| Compound | Space group | Theory | Result |
|---|---|---|---|
| KBiO2 | Fdd2 | ML-r2SCAN+U | highest lattice vibrational frequency 587 cm^-1 |
| Ti5Ir6Ga | Immm | ML-r2SCAN | resistivity–mean free path product along the worst axis 33.8 ×10⁻¹⁶ Ω m² |
| ordered MgTe0.5S0.5 | R3m | ML-r2SCAN+rVV10 and r2SCAN | largest squared electromechanical coupling coefficient for thickness vibration 1.84 % |
| C3NiPt2 | P2/m | ML-r2SCAN | minimum plasma frequency 3.26 eV |
| BaTi2F10 | C2/c | ML-r2SCAN | atomization energy per atom 5.39 eV per atom |
| La2MnInC | P4/mmm | ML-r2SCAN | transverse elastic wave velocity v_t 2.60 km/s |
| RaSrF4 | I41/amd | ML-r2SCAN | estimated lowest direct bandgap 7.10 eV |
| TiAu2 | Cmcm | ML-r2SCAN | phonon free energy at 200 K -8.4 meV/atom |
| Cr2V3Si2 | R3m | ML-r2SCAN | ε_2^inter(5 eV) 9.7 |
| Mg2CdAs2 | R3 | ML-r2SCAN | max. piezo charge constant d (shear mode) 10.2 pC/N |
| Y3Mg3Cu6AgPd | Cmmm | ML-r2SCAN | D_calc 6.22 g/cm³ |
| Sr2CaWN4 | Fddd | ML-r2SCAN shifted to the HSE06 gap | Δn(589 nm) 0.063 |
| Ca6Pd5Sb | Pmc21 | ML-r2SCAN | resistivity–mean free path product (ρλ) 35.7 ×10⁻¹⁶ Ω m² |
| SrAg2HfH8 | P2/m | ML-r2SCAN | specific heat at constant volume at 298 K 0.335 J/g·K |
| LaWN3 | Cmcm | ML-r2SCAN | phonon free energy at 50 K 68.1 meV/atom |
| CuSn(NH3)2(SeH)6 | P-1 | ML-r2SCAN+U+rVV10 | energy span of the magnon dispersion 11.1 meV |